This document contains no calculations or measurements, only machine-learned estimates of what each named method would give. Some random noise has been added.

Next is one Cl atom in place of a host Te atom in the first coordination shell of O at an interstitial site in zinc-blende CdTe, where ML-predicted HSE06 puts the neutral-state binding energy at about 1.1 eV.
The table lists the ML-predicted HSE06 pairing energy (isolated neutral defects minus neutral pair, positive if bound) for substitutional Be on the Ga site adjacent to the Se-on-As substitution in In0.5Ga0.5As, with In and Ga in alternate (001) planes (the real alloy is mostly random) as about 1.1 eV.
According to ML-predicted HSE06, the pair binding strength (energy by which the neutral pair lies below its separate neutral constituents) for a defect pair in BeO with an interstitial S atom next to Cl on the O sublattice equals about 3.93 eV.
The ML-predicted HSE06 functional places the neutral binding energy (referenced to the two isolated neutral defects, positive if pairing is favoured) for Sb substituting for N adjacent to B occupying one Ga site in GaN at about 1.4 eV.
If ML-predicted HSE06 is used for the nearest-neighbour configuration of the Ni interstitial and Si substituting for P in GaP (F-43m) (remark: all defects neutral), the resulting pair binding energy is 1.9 eV.
The predicted binding energy (neutral pair relative to its separate neutral parts, positive if bound) for Sr substituting for Hf and the V_O defect on neighbouring sites in HfSiO4 (I41/amd), using ML-predicted HSE06, is 6.9 eV.
The table lists the ML-predicted HSE06 pair binding energy for monolayer MoSe2 containing Cl substituting for Se and Si occupying one Se site as nearest neighbours (remark: all defects neutral) as 1.4 eV.
Density functional theory with ML-predicted HSE06 puts the pair binding energy (neutral charge states, negative if unbound) for a complex of a single Cl interstitial and O substituting for As at nearest-neighbour separation in zinc-blende GaAs at about 2.8 eV.
Checked the ML-predicted HSE06 binding energy (energy released when two neutral defects form a neutral pair) for substitutional Sn on the Zn site immediately neighbouring N at an interstitial site in wurtzite ZnO and got 2.46 eV.
System: the Cu interstitial in the first coordination shell of an extra B atom between lattice sites in LaAlO3; functional: ML-predicted HSE06; neutral complex binding energy: 0.9 eV.
